{"formula": "Ni2O9PSiV", "sg": "P-3m1", "xc": "ML-r2SCAN", "normal-incidence reflectance below the band gap": 0.130}
{"formula": "HfNa8Ni4O22Te3", "sg": "I41/a", "xc": "ML-HSE06", "normal-incidence reflectance below the band gap": 0.108}
{"formula": "AgO3S", "sg": "P21/c", "xc": "ML-r2SCAN", "normal-incidence reflectance below the band gap": 0.0677}
{"formula": "Li2O2Pt", "sg": "Immm", "xc": "ML-r2SCAN", "normal-incidence reflectance below the band gap": 0.144}
{"formula": "BIr3N4", "sg": "Cm", "xc": "ML-HSE06", "normal-incidence reflectance below the band gap": 0.326}
{"formula": "K2Ra2Y4Te8S", "sg": "Pnma", "xc": "ML-HSE06", "normal-incidence reflectance below the band gap": 0.178}
{"formula": "BaSrW2O8", "sg": "I-4m2", "xc": "ML-r2SCAN", "normal-incidence reflectance below the band gap": 0.0666}
{"formula": "Cr4O12Si3", "sg": "I-43d", "xc": "ML-HSE06", "normal-incidence reflectance below the band gap": 0.093}
{"formula": "FrBiV2O7", "sg": "Pca21", "xc": "ML-HSE06", "normal-incidence reflectance below the band gap": 0.104}
{"formula": "Ba2LiPaS5", "sg": "Cmc21", "xc": "ML-r²SCAN and r²SCAN+rVV10", "normal-incidence reflectance below the band gap": 0.156}
{"formula": "Al4SiO8", "sg": "C2/m", "xc": "ML-HSE06", "normal-incidence reflectance below the band gap": 0.0654}
{"formula": "CsSe", "sg": "I4/mcm", "xc": "ML-r²SCAN and r²SCAN+rVV10", "normal-incidence reflectance below the band gap": 0.098}
{"formula": "In3TaTeSe3", "sg": "R3m", "xc": "ML-r2SCAN", "normal-incidence reflectance below the band gap": 0.230}
{"formula": "Li2MgO4Si", "sg": "I-4", "xc": "ML-r2SCAN", "normal-incidence reflectance below the band gap": 0.0548}
{"formula": "NbRb3S4", "sg": "Pnma", "xc": "ML-HSE06", "normal-incidence reflectance below the band gap": 0.092}
{"formula": "GeP2Sr", "sg": "P41212", "xc": "ML-HSE06", "normal-incidence reflectance below the band gap": 0.237}